Machine-learning estimates, not calculations

compound  method  remark  result
Pm-3m TmAu(110) on P4/mbm Hf3Si2(100)  surrogate r2SCAN+rVV10  -  work of interfacial separation 2.8 J/m²
rhombohedral RbHoS2 (10-14)/trigonal MgCl2 (0001) interface  surrogate r2SCAN+rVV10  -  work of interfacial separation 0.2 J/m²
hexagonal Ta2GaC (0001)/InSe (0001) (P-6m2) interface  surrogate r2SCAN+rVV10  this method failed a lab check: work of separation  work of interfacial separation 1.9 J/m²
Al(001) on SrF2(110) (fluorite structure)  surrogate r2SCAN+rVV10  this method failed a lab check: a work of adhesion's change between two substrates  work of separation (WoS) 0.4 J/m²